Machine-learning estimates, not calculations

crystal & method & remark & result \\
\hline
TiW(100) [Fd-3m] [bcc (100)] deposited on LaSe(100) [Fm-3m] & ML-r2SCAN+rVV10 & - & separation work 1.78 J/m^2 \\
AgAlSe₂(101) [I-42d] deposited on PbSe(110) [Fm-3m] & ML-r2SCAN+rVV10 & - & separation work 0.67 J/m^2 \\
V₃Si(110) [Pm-3n] deposited on NbAs(001) [I4₁md] & ML-r2SCAN+rVV10 & - & separation work 4.84 J/m^2 \\
Cu(110) [Fm-3m] deposited on GaP(110) [F-43m] & ML-r2SCAN+rVV10 & this method failed a lab check: work of separation & separation work 1.86 J/m^2 \\
BiI₃(0001) [R-3] deposited on Ge₂Sb₂Te₅(0001) [P-3m1] & ML-r2SCAN+rVV10 & - & separation work 0.27 J/m^2 \\
I4/mmm TaNi2(110) on Fm-3m CoSi2(110) & ML-r2SCAN+rVV10 & - & separation work 4.47 J/m^2 \\
Pt(111) on WSi2(001) (molybdenum disilicide structure) & ML-r2SCAN+rVV10 & this method has passed no lab check, and failed one on pairs that react & ideal work of separation (W_sep) 4.87 J/m^2 \\
interface between Sb(0001) and aluminium diboride-type YB₂(10−11) & ML-r2SCAN+rVV10 & this method has passed no lab check, and failed one on pairs that react & ideal work of separation (W_sep) 1.2 J/m^2 \\
MoP(10-11) [P-6m2] deposited on SnSe(100) [Pnma] & ML-r2SCAN+rVV10 & this method failed a lab check: work of separation & separation work 1.57 J/m^2 \\
Mo₂C(010) [Pbcn] deposited on YFeO₃(110) [Pnma] & ML-r2SCAN+rVV10 & this method failed a lab check: work of separation & separation work 2.56 J/m^2 \\
TmTl(110) [Pm-3m] deposited on W(100) [Im-3m] & ML-r2SCAN+rVV10 & - & separation work 3.49 J/m^2 \\
TiN(100) [Fm-3m] deposited on Zn₂SnO₄(010) [Imma] [spinel (110)] & ML-r2SCAN+rVV10 & this method failed a lab check: work of separation & separation work 2.57 J/m^2 \\
V₃Si(100) [Pm-3n] deposited on Sr₄As₂O(001) [I4/mmm] & ML-r2SCAN+rVV10 & this method failed a lab check: work of separation & separation work 2.03 J/m^2 \\
Cmcm TaB(010) on Fm-3m Th(110) & ML-r2SCAN+rVV10 & - & separation work 3.75 J/m^2 \\
TiSe(10-10) [P6₃/mmc] deposited on ZrSi(010) [Cmcm] & ML-r2SCAN+rVV10 & - & separation work 1.22 J/m^2 \\
interface between Cr(110) and rock salt-type ZrC(110) & ML-r2SCAN+rVV10 & this method has passed no lab check, and failed one on pairs that react & ideal work of separation (W_sep) 4.49 J/m^2 \\
Pd(100) [Fm-3m] deposited on CaZrO₃(010) [Pnma] & ML-r2SCAN+rVV10 & this method failed a lab check: work of separation & separation work 1.63 J/m^2 \\
Sn(101) [I4₁/amd] deposited on NdOBr(001) [P4/nmm] & ML-r2SCAN+rVV10 & this method failed a lab check: work of separation & separation work 0.25 J/m^2 \\
interface between Y(0001) and B-terminated aluminium diboride-type ScB₂(11−21) & ML-r2SCAN+rVV10 & this method has passed no lab check, and failed one on pairs that react & ideal work of separation (W_sep) 3.85 J/m^2 \\
ZrTe₃(10-1) [P2₁/m] deposited on CuGaSe₂(110) [I-42d] & ML-r2SCAN+rVV10 & this method failed a lab check: work of separation & separation work 0.52 J/m^2 \\
R-3m AgScO2(01-12) on F-43m CuCl(110) & ML-r2SCAN+rVV10 & - & separation work 0.62 J/m^2 \\
interface between AgMg(110) and caesium chloride-type RuSi(110) & ML-r2SCAN+rVV10 & this method has passed no lab check, and failed one on pairs that react & ideal work of separation (W_sep) 2.53 J/m^2 \\
LaCuOSe(102) [P4/nmm] deposited on SrP(10-10) [P-62m] & ML-r2SCAN+rVV10 & - & separation work 1.04 J/m^2 \\
ZrRh₃(111) [Pm-3m] deposited on ThTe(110) [Pm-3m] & ML-r2SCAN+rVV10 & - & separation work 3.13 J/m^2 \\
LaLuO₃(001) [Pnma] deposited on SrP(10-10) [P-62m] & ML-r2SCAN+rVV10 & - & separation work 1.26 J/m^2 \\
Fm-3m Rh(110) on Pnma NiGe(001) & ML-r2SCAN+rVV10 & - & separation work 3.99 J/m^2 \\
I4/mmm TiAl3(101) on Pnma Ca2Ge(001) & ML-r2SCAN+rVV10 & this method failed a lab check: work of separation & separation work 1.61 J/m^2 \\
ZrO₂(001) [P4₂/nmc] deposited on PbSe(100) [Fm-3m] & ML-r2SCAN+rVV10 & - & separation work 0.49 J/m^2 \\
Sc₃InN(111) [Pm-3m] deposited on TmIn₃(111) [Pm-3m] & ML-r2SCAN+rVV10 & - & separation work 2.55 J/m^2 \\
YZn(111) [Pm-3m] deposited on V(110) [Im-3m] & ML-r2SCAN+rVV10 & - & separation work 3.26 J/m^2 \\
CuAu(110) [P4/mmm] deposited on Mo₃Ge(110) [Pm-3n] & ML-r2SCAN+rVV10 & - & separation work 3.79 J/m^2 \\
ZnP₂(001) [P4₃2₁2] deposited on BaS₃(001) [P-42₁m] & ML-r2SCAN+rVV10 & - & separation work 0.68 J/m^2 \\